Q: What does ML-r²SCAN+U give for SbTaO4 in I4_1md?
A: The Debye temperature from the mean phonon frequency is 643 K.

Q: What does ML-r²SCAN+rVV10 give for Li11TiBi5 in Cm?
A: The Debye temperature from the mean phonon frequency is 399 K.

Q: What does ML-r²SCAN+U give for CrP2O6 in C2/m?
A: The Debye temperature from the mean phonon frequency is 1019 K.

Q: What does ML-DFT-r2SCAN give for Ba(N3)2 in P2_1/m?
A: The Debye temperature from the mean phonon frequency is 1066 K.

Q: What does ML-DFT-r2SCAN give for BeP2 in P2_1/c?
A: The Debye temperature from the mean phonon frequency is 763 K.

Task: estimate the ML-DFT-r2SCAN result for KO3 in Imm2.
Answer: Debye temperature from the mean phonon frequency 628 K

Q: What does ML-DFT-r2SCAN give for Mg5RaN4 in Pmmn?
A: The Debye temperature from the mean phonon frequency is 648 K.

Q: What does ML-r²SCAN+rVV10 give for InSiSe3 in P-31m?
A: The Debye temperature from the mean phonon frequency is 348 K.